Predictions of a model fitted to DFT for real and hypothetical materials.

With ML-r2SCAN+rVV10, we obtain for WSi2(101) on top of Sr2PdO3(001) (remark: this method failed a lab check) a work of separation of 1.04 J/m².